Surrogate-model predictions

Task: estimate the surrogate r2SCAN+rVV10 result for Cu3Sn(100)/Cu(100).
Answer: work per unit area to separate the interface into two free surfaces 2.7 J/m^2

Q: What does surrogate r2SCAN+rVV10 give for P-42m AgIn5Se8(001) on P4/nmm BiOCl(001)?
A: The work per unit area to separate the interface into two free surfaces is 0.2 J/m^2.

Q: What does surrogate r2SCAN+rVV10 give for Pm-3m Ba3SnO(100) on Pm-3m ScPd3(100)?
A: The work per unit area to separate the interface into two free surfaces is 2.3 J/m^2.

Task: estimate the surrogate r2SCAN+rVV10 result for TiH2(101)/Zr3Te(100).
Answer: work per unit area to separate the interface into two free surfaces 2 J/m^2

Q: What does surrogate r2SCAN+rVV10 give for Nb3Pt(100)/ThRh3(100)?
A: The work per unit area to separate the interface into two free surfaces is 5.6 J/m^2.

Task: estimate the surrogate r2SCAN+rVV10 result for SrRuO3(100)/Zr5Te4(100).
Answer: work per unit area to separate the interface into two free surfaces 2 J/m^2

Task: estimate the surrogate r2SCAN+rVV10 result for SnNb2O6(100)/rhombohedral Ga2O3(01-12).
Answer: work per unit area to separate the interface into two free surfaces 0.8 J/m^2

Q: What does surrogate r2SCAN+rVV10 give for CoGa3(001)/MgSe2(110) (remark: this method failed a lab check: work of separation)?
A: The work per unit area to separate the interface into two free surfaces is 1.8 J/m^2.